Machine-learning estimates, not calculations

| compound | theory | remark | result |
|---|---|---|---|
| LaB6(111) on a MoC(10-11) substrate | ML-r²SCAN+rVV10 | - | work of interfacial separation 2.72 J m-2 |
| CuAu3(110) on an AgIn5Se8(001) substrate | ML-r²SCAN+rVV10 | this method failed a lab check: work of separation | work of interfacial separation 1.04 J m-2 |
| La(111) on NaF(001) (rock salt structure) | ML-r²SCAN+rVV10 | this method failed a lab check: a work of adhesion's change between two substrates | work of separation (WoS) 0.5 J m-2 |
| Nb4AlC3(0001) on a TiSi2(010) [Fddd] substrate | ML-r²SCAN+rVV10 | - | work of interfacial separation 3.98 J m-2 |
| W2B(001) on a ThRh3(100) substrate | ML-r²SCAN+rVV10 | - | work of interfacial separation 6.63 J m-2 |
| Te(10-10) on a Ba2PbO4(110) substrate | ML-r²SCAN+rVV10 | - | work of interfacial separation 0.45 J m-2 |
| AgLaOS(102) on a CaMg2Bi2(0001) substrate | ML-r²SCAN+rVV10 | - | work of interfacial separation 1.07 J m-2 |
| P6422 TaSi2(10-10) on Fm-3m Li3Sb(110) | ML-r²SCAN+rVV10 | this method failed a lab check: work of separation | work of interfacial separation 1.83 J m-2 |
| NiGe(001) on a ZrTe2(0001) substrate | ML-r²SCAN+rVV10 | - | work of interfacial separation 0.61 J m-2 |
| Cu2SnTe3(010) on a Mo5Ge3(110) substrate | ML-r²SCAN+rVV10 | - | work of interfacial separation 2.11 J m-2 |
| CoSi(110) on a ZnTe(110) substrate | ML-r²SCAN+rVV10 | this method failed a lab check: work of separation | work of interfacial separation 0.96 J m-2 |
| RbGeI3(100) on a CuSbS2(001) substrate | ML-r²SCAN+rVV10 | - | work of interfacial separation 0.32 J m-2 |
| NaI(100) on a NaYS2(10-14) substrate | ML-r²SCAN+rVV10 | - | work of interfacial separation 0.27 J m-2 |
| KrF2(101) on a Hf2N2S(01-11) substrate | ML-r²SCAN+rVV10 | - | work of interfacial separation 1.77 J m-2 |
| Fd-3m YNi2(100) on P63/mmc Ti2InN(0001) | ML-r²SCAN+rVV10 | - | work of interfacial separation 3.81 J m-2 |
| Zr2InN(0001) on a Co2MnAl(100) substrate | ML-r²SCAN+rVV10 | - | work of interfacial separation 4.56 J m-2 |
| Nb5Ge3(110) on a tetragonal MoO2(001) substrate | ML-r²SCAN+rVV10 | - | work of interfacial separation 3.19 J m-2 |
| Ir(001) on In2O3(11−20) (corundum structure) | ML-r²SCAN+rVV10 | this method failed a lab check: a work of adhesion's change between two substrates | work of separation (WoS) 2.09 J m-2 |
| P4/mmm NbRu(111) on Pm-3m LaPd3(111) | ML-r²SCAN+rVV10 | - | work of interfacial separation 3.32 J m-2 |
| YGe(010) on an InP(110) substrate | ML-r²SCAN+rVV10 | this method failed a lab check: work of separation | work of interfacial separation 1.54 J m-2 |
| IrSi(101) on a NbIr(101) substrate | ML-r²SCAN+rVV10 | - | work of interfacial separation 4.07 J m-2 |
| Ta5B6(010) on a HfB2(10-11) substrate | ML-r²SCAN+rVV10 | - | work of interfacial separation 5.02 J m-2 |
| CsN3(110) on a BeO(10-10) substrate | ML-r²SCAN+rVV10 | - | work of interfacial separation 0.14 J m-2 |
| Pt(111) on an Ag2BaSnSe4(010) substrate | ML-r²SCAN+rVV10 | this method failed a lab check: work of separation | work of interfacial separation 1.71 J m-2 |
| WC(10-11) on a Fe2B(101) substrate | ML-r²SCAN+rVV10 | - | work of interfacial separation 4.15 J m-2 |
| FeAl6(001) on a Li3P(10-10) substrate | ML-r²SCAN+rVV10 | this method failed a lab check: work of separation | work of interfacial separation 1.22 J m-2 |
| TiGe2(111) on a NiAs(10-11) substrate | ML-r²SCAN+rVV10 | - | work of interfacial separation 2 J m-2 |
| Ca(001) on MoSi2(110) (molybdenum disilicide structure) | ML-r²SCAN+rVV10 | this method has passed no lab check, and failed one on pairs that react | work of separation (WoS) 1.95 J m-2 |
| hexagonal Co(10-10) on a c-BN(100) substrate | ML-r²SCAN+rVV10 | this method failed a lab check: work of separation | work of interfacial separation 3.09 J m-2 |
| NbB(111) on a SnO2(110) substrate | ML-r²SCAN+rVV10 | this method failed a lab check: work of separation | work of interfacial separation 2.34 J m-2 |
| Pm-3m YAg(110) on Fm-3m NaF(100) | ML-r²SCAN+rVV10 | this method failed a lab check: work of separation | work of interfacial separation 0.63 J m-2 |
| P63/mmc InSe(0001) on R-3m Ba3P2O8(0001) | ML-r²SCAN+rVV10 | - | work of interfacial separation 0.23 J m-2 |